Machine-learning estimates, not calculations

Crystal, Theory, Remark, Work of separation [J/m^2]
Si-terminated Ti3SiC2 (0001) (312 MAX structure)–TiAl (101) interface, ML-r2SCAN+rVV10, "this method has passed no lab check, and failed one on pairs that react", 3.85
P4/mmm FePd(001) on P42/mnm CrO2(101), ML-r2SCAN+rVV10, -, 3.36
Ta2AlC (0001) [P6_3/mmc] on a Rh (111) [Fm-3m] substrate, ML-r2SCAN+rVV10, -, 6.38
YSi (010) [Cmcm] on a ZrNi3 (10-10) [P6_3/mmc] substrate, ML-r2SCAN+rVV10, -, 3.29
CrSb (10-10) [P6_3/mmc] on a Bi3Se4 (0001) [R-3m] substrate, ML-r2SCAN+rVV10, -, 0.77
I4/mmm VNi3(112) on R-3m Sb2Te3(0001), ML-r2SCAN+rVV10, this method failed a lab check: work of separation, 1.79
LaH2 (110) [Fm-3m] on a LuPd (100) [Pm-3m] substrate, ML-r2SCAN+rVV10, -, 1.79
Dy2O2Te (102) [I4/mmm] on a Ho2O2Se (01-11) [P-3m1] substrate, ML-r2SCAN+rVV10, -, 0.89
CuAl (10-1) [C2/m] on a Pd (100) [Fm-3m] substrate, ML-r2SCAN+rVV10, -, 4.48
Pmmn Ag3Sn(001) on Cmcm TaB(001), ML-r2SCAN+rVV10, -, 2.61
TiO (201) [C2/m] on a CoSi (110) [P2_13] substrate, ML-r2SCAN+rVV10, -, 2.49
Nb4O5 (100) [P4_2/nmc] on a Co2MnAl (110) [Fm-3m] substrate, ML-r2SCAN+rVV10, -, 3.37
Ba3V2O8 (0001) [R-3m] on an AgCoO2 (0001) [P6_3/mmc] substrate, ML-r2SCAN+rVV10, -, 1.27
La2SiO5 (−101) (X1 oxyorthosilicate structure)–Ce (111) interface, ML-r2SCAN+rVV10, this method failed a lab check: a work of adhesion's change between two substrates, 1.22
Fm-3m LaMg3(110) on I4/mcm Mo2B(101), ML-r2SCAN+rVV10, -, 2.92
Co (0001) [P6_3/mmc] on a SrNb4O6 (001) [P4/mmm] substrate, ML-r2SCAN+rVV10, -, 1.66
P4/mmm TaRu(101) on Fm-3m TaC(100), ML-r2SCAN+rVV10, -, 3.41
ThN (100) [Fm-3m] on a NbN (10-10) [P-6m2] substrate, ML-r2SCAN+rVV10, -, 2.74
Co2MnSi (111) [Fm-3m] on a NbSi2 (10-11) [P6_222] substrate, ML-r2SCAN+rVV10, -, 4.6
P3121 AlPO4(0001) on P63/mmc MoTe2(0001), ML-r2SCAN+rVV10, -, 0.32
Ru5Si3 (010) [Pbam] on a TaSi2 (10-10) [P6_422] substrate, ML-r2SCAN+rVV10, -, 5.17
RbSmSe2 (10-14) [R-3m] on a CaPtF6 (01-12) [R-3] substrate, ML-r2SCAN+rVV10, -, 0.79
PtSn2 (111) [Fm-3m] on an InSe (0001) [R3m] substrate, ML-r2SCAN+rVV10, this method failed a lab check: work of separation, 0.3
ZrW2 (111) [Fd-3m] on a Li3Sb (111) [Fm-3m] substrate, ML-r2SCAN+rVV10, this method failed a lab check: work of separation, 1.96
Pm-3m CsCl(100) on R-3m CuGaO2(01-12), ML-r2SCAN+rVV10, -, 0.61
Zr3Al3C5 (0001) [P6_3/mmc] on a RbLuO2 (10-14) [R-3m] substrate, ML-r2SCAN+rVV10, this method failed a lab check: work of separation, 0.87
LaMg (100) [Pm-3m] on a CaCN2 (01-12) [R-3m] substrate, ML-r2SCAN+rVV10, this method failed a lab check: work of separation, 0.69
LaCuO2 (01-12) [R-3m] on a MgGeAs2 (100) [I-42d] substrate, ML-r2SCAN+rVV10, -, 1.06
LiBr (110) [Fm-3m] on a Cu3VSe4 (110) [P-43m] substrate, ML-r2SCAN+rVV10, -, 0.6
VN (100) [Fm-3m] on a W (110) [Im-3m] substrate, ML-r2SCAN+rVV10, -, 3
P2/c ScNbO4(010) on C2/m HgCdO2(11-1), ML-r2SCAN+rVV10, -, 1.12
N-terminated TaN (10−12) (tungsten carbide structure)–Y (0001) interface, ML-r2SCAN+rVV10, "this method has passed no lab check, and failed one on pairs that react", 3.93